Surrogate-model predictions

crystal & symmetry & case & method & remark & result \\
\hline
diamond-cubic Ge & Fd-3m, no. 227 & complex of a lattice vacancy and a vanadium interstitial defect & surrogate DFT-HSE06 & - & binding energy Eb for neutral defects (positive = bound) 2.9 eV \\
fluorite CaF2 & - & substitutional Sn on the Ca sublattice diffusing with a Ca vacancy in the 0 charge state & ML-predicted HSE06 & - & migration energy 2.35 eV \\
4H-SiC & - & nearest-neighbour pair of an interstitial O atom and a single In atom replacing C & estimated HSE06 & - & complex binding energy with E_F at the valence band's top 1.02 eV \\
Si & - & -1 state of interstitially diffusing Mn, diamond-cubic & ML-r2SCAN & - & migration barrier 0.63 eV \\
zinc-blende AlAs & - & Sn_i carrying total charge +4 & ML-r2SCAN & - & activation energy for migration 2.19 eV \\
α-quartz SiO2 & - & substitutional Mg on the Si site with the Li_Si substitutional defect as its nearest neighbour & ML-estimated HSE06 & shallow levels aren't counted & transition level above valence band (-2/-3) 4.99 eV \\
monoclinic HfO2 & - & single Nb atom replacing Hf paired with Nb on the Hf sublattice at nearest-neighbour distance & ML-predicted HSE06 & - & binding energy in the neutral charge state 0.13 eV \\
fcc Al & - & O_Al with a neighbouring V_Al & estimated r2SCAN & - & rate-limiting migration barrier 0.75 eV \\
GaSb & F-43m & B migration by the interstitial mechanism, zinc-blende, charge -1 & surrogate r2SCAN & - & kinetic barrier to long-range diffusion 0.77 eV \\
quartz-type GeO2 & - & nearest-neighbor pair of a F_i interstitial and a C interstitial & estimated HSE06 & shallow levels aren't counted & transition level above valence band (+2/+1) 0.1 eV \\
zinc-blende ZnSe & - & Ni on Zn moving with a neighbouring V_Zn with charge 0 & ML-estimated r2SCAN & - & migration energy 1.55 eV \\
monoclinic ZrO2 & - & single Co interstitial next to the B-on-Zr substitution & surrogate HSE06 & - & energy gain upon B_Zr(-1) + Co_i(-1) → B_Zr–Co_i(-2) 1.6 eV \\
β-Ga2O3 & - & Mo substituting for Ga immediately neighbouring N on the O sublattice & estimated HSE06 & - & pair binding energy at total charge -1 0.08 eV \\
hexagonal La2O3 & - & Cd substituting La and migrating via a La vacancy, q = -4 & ML-predicted r2SCAN & - & migration barrier 1.46 eV \\
2H-MoS2 & - & Al on the Mo sublattice next to P substituting for S & estimated HSE06 & shallow levels aren't counted & transition level above valence band (-1/-2) 0.54 eV \\
wurtzite AlN & P63mc & As on N's site next to Hf on Al's site & surrogate HSE06 & - & binding energy at E_F = the valence band's top -1.02 eV \\